Q: What does ML-HSE06 with spin–orbit coupling give for the junction between In0.375Al0.5625Ga0.0625As and MgS0.375Se0.625, strained to InP (001)?
A: The estimated bandgap of In0.375Al0.5625Ga0.0625As is 1.52 eV.

Q: What does ML-HSE06 with spin–orbit coupling give for the junction between GaAs0.4375Sb0.5625 and AlAs0.6875Sb0.3125, strained to InAs (001)?
A: The estimated bandgap of GaAs0.4375Sb0.5625 is 0.348 eV.

Q: What does ML-HSE06 with spin–orbit coupling give for the junction between In0.125Ga0.875As and ZnS0.4375Se0.5625, strained to AlAs0.6875P0.3125 (001)?
A: The estimated bandgap of In0.125Ga0.875As is 1.13 eV.

Task: estimate the ML-HSE06 with spin–orbit coupling result for the junction between Si and Si0.8125Ge0.1875, strained to Si0.25Ge0.75 (001).
Answer: estimated bandgap of Si 0.60 eV

Q: What does ML-HSE06 with spin–orbit coupling give for the junction between Ge0.96875Sn0.03125 and MgS0.8125Se0.1875, strained to In0.75Al0.25P (001)?
A: The estimated bandgap of Ge0.96875Sn0.03125 is 0.434 eV.

Q: What does ML-HSE06 with spin–orbit coupling give for the junction between In0.375Al0.625P0.9375Sb0.0625 and Si0.125Ge0.875, strained to GaAs (110)?
A: The estimated bandgap of In0.375Al0.625P0.9375Sb0.0625 is 1.91 eV.

Q: What does ML-HSE06 with spin–orbit coupling give for CdTe/CdS0.375Te0.625 on CdTe(001)?
A: The estimated bandgap of CdTe is 1.26 eV.

Task: estimate the ML-HSE06 with spin–orbit coupling result for the junction between In0.9375Ga0.0625As0.5625Sb0.4375 and In0.875Ga0.125Sb, strained to In0.375Al0.625Sb (110).
Answer: estimated bandgap of In0.9375Ga0.0625As0.5625Sb0.4375 0.075 eV

Task: estimate the ML-HSE06 with spin–orbit coupling result for the junction between In0.1875Al0.8125As and In0.9375Al0.0625P, strained to GaAs (001).
Answer: estimated bandgap of In0.1875Al0.8125As 1.82 eV

Task: estimate the ML-HSE06 with spin–orbit coupling result for the junction between GaAs0.375Sb0.625 and In0.1875Al0.8125As0.9375Sb0.0625, strained to InAs (001).
Answer: estimated bandgap of GaAs0.375Sb0.625 0.345 eV

Task: estimate the ML-HSE06 with spin–orbit coupling result for Si0.625Ge0.25Sn0.125/Si on Si0.84375Ge0.15625(110).
Answer: estimated bandgap of Si0.625Ge0.25Sn0.125 0.408 eV

Task: estimate the ML-HSE06 with spin–orbit coupling result for the junction between In0.25Al0.75As0.375P0.625 and Al0.9375Ga0.0625As, strained to GaAs (001).
Answer: estimated bandgap of In0.25Al0.75As0.375P0.625 2.04 eV